# Values estimated by a neural network for materials that may not exist (not calculations)

1. PuTeS4 (space group P2/m), at 300 K: ML-r2SCAN+rVV10 isotopically pure lattice thermal conductivity 3.9 W/(m K)
2. non-crystalline Ge23Sb41S36: ML-r2SCAN with HSE06's shift (remark: a learned potential made the glass; this method failed a lab check) predicted optical gap E_opt from Tauc extrapolation 0.49 eV
3. copper containing dissolved gold at 500 kelvin: ML-r2SCAN meta-GGA GB segregation free energy -0.33 eV
4. junction between PbHfO3 and SrZr0.75Hf0.25O3 grown on SrTiO3(001): an ML model of a dielectric-dependent hybrid with spin–orbit coupling (remark: this method failed a lab check) ΔEv (PbHfO3 relative to SrZr0.75Hf0.25O3) 1.29 eV
5. ZrTiSn6O16 (space group P321): ML-r2SCAN meta-GGA ion-clamped dielectric constant (r²SCAN) 4.50
6. Sc4Ti4RuRh3 (space group C2/c): ML-r2SCAN meta-GGA G 48.2 GPa
7. Y5CoPt4 (space group P4/mmm): ML-r2SCAN meta-GGA predicted band gap 0.00 eV
8. CaMg2Zn2Ge2 (space group R-3m): ML-r2SCAN meta-GGA bulk modulus 56 GPa